According to ML-r2SCAN, dilute-limit Si incorporation in fcc germanium has a solution energy referenced to the solute's elemental chemical potential of 0.32 eV.

According to ML-r2SCAN, Al₆In₄Sb₃Mo₂ in #139 has an E_f of -0.06 eV per atom.